Machine-learning estimates, not calculations

formula	space group	case	functional	result
monoclinic HfO2	P21/c	Nb on Hf's site next to interstitial Li	estimated HSE06	binding energy (positive if they attract) (Nb_Hf(0) + Li_i(+1) → Nb_Hf–Li_i(+1)) 0.18 eV
α-quartz SiO2	P3221	P on Si's site next to interstitial Na	ML-estimated HSE06	neutral complex dissociation energy 3.72 eV